Within ML-DFT-r2SCAN, Ti2Rh4SnGe3 (space group P-4m2) is found to have an estimated E_g of 0.00 eV.